Output of a DFT surrogate for possibly hypothetical materials (not calculations).

Formula	Space group	Functional	Effective mass of electrons along the crystallographic c axis [mₑ]
Li3SbSe3	Pna21	ML-r²SCAN+rVV10	0.94
GdAg2BO4	P-3m1	ML-r²SCAN	0.53
F₄PdSn	P2₁/c	ML-r²SCAN	2.48
Zn4SiSnGe2As8	C2/c	ML-r²SCAN	0.087
KSTl	P3m1	ML-r²SCAN+rVV10	0.48
Ca2AcTaN4	C2	ML-r²SCAN	0.68
Li5LuW4O16	I41/a	ML-r²SCAN	8.1
P₂S₆Sc	Fdd2	ML-r²SCAN+rVV10	3.9